Machine-learning estimates, not calculations

compound; symmetry; system; functional; remark; result
rhombohedral LaAlO3; R-3c; substitutional Na on the La sublattice next to Re replacing an Al atom; ML-estimated HSE06; shallow levels aren't counted; transition level below conduction band (0/-1) 2 eV
zinc-blende ZnS; -; B_Zn substitution beside Al on the Zn site; ML-predicted HSE06; -; fixed-charge binding energy for Al_Zn(+1) + B_Zn(+1) → Al_Zn–B_Zn(+2) -0.32 eV